Compound; Space group; System; Method; Remark; Result
Ni2Mn3Mg10Te18S12; P-3m1, trigonal; -; ML-r2SCAN+rVV10; -; formation energy -0.78 eV/atom
ZnSe; P63mc, hexagonal; (11-20) surface; an ML model of the study of adsorption in HSE06+D4 (starting from r2SCAN's structures); -; adsorption energy of S by HSE06+D4 0.91 eV
ordered BaGa1.5Al2.5; P-4m2, tetragonal; -; ML-DFT-r2SCAN; -; bulk modulus 55 GPa
Au2Pd2Co6Eu3Sr3; R-3m, rhombohedral; -; ML-DFT-r2SCAN; -; shear modulus 24.7 GPa
Ni(001) in contact with Al-terminated 211 MAX-structured Ti2AlN(0001); -; -; ML-r2SCAN+rVV10; this method failed a lab check; work of separation 4.66 J/m²
InAlGeS; I212121; -; ML-DFT-r2SCAN; -; electronic permittivity by r2SCAN 10.1
In2Ag4Y2Zn; C2/m, monoclinic; -; ML-DFT-r2SCAN; -; predicted band gap 0.00 eV
amorphous Si52La44Ti4 oxynitride with 23% N; -; -; an ML model of a learned potential; -; density 4.58 g/cm³
Ba3Mg2; R-3; Ba migration by the vacancy mechanism, path: the easiest; ML-r2SCAN on a learned potential's paths; -; migration barrier 0.33 eV
VBiO4; I41/amd, tetragonal; Sn_{Bi} defect, growth conditions giving the lowest defect formation energy; ML-r2SCAN with HSE06 band edges; further charges may be stable; formation energy with Fermi level in mid gap 1.12 eV
LaWO4Cl; C2/m; O on Cl's site; ML-DFT-HSE06; further charges may be stable; transition level above valence band (0/-1) 1.96 eV
Pb4KSe5; R-3, rhombohedral; (0001) surface; ML-DFT-r2SCAN; -; work function 3.78 eV